WC-type molybdenum phosphide (10-10)/orthorhombic bismuth indate (100) Schottky contact | ML-r2SCAN+rVV10 with HSE06 band edges (remark: this method failed a lab check) | Schottky barrier height for electrons 1.4 eV
cubic scandium monoselenide (100)/tetragonal potassium tetrachloropalladate(II) (001) Schottky contact | ML-r2SCAN+rVV10 with HSE06 band edges (remark: this method failed a lab check) | Schottky barrier height for electrons 0.7 eV